1. Au2Ir3Hf [P6/mmm, #191]: ML-r²SCAN plasmonic figure of merit −ε′/ε″ at 633 nm 0.2
2. CoCa6Sb2 [P-62m, #189]: ML-r2SCAN+rVV10 D_calc 3.4 g/cm3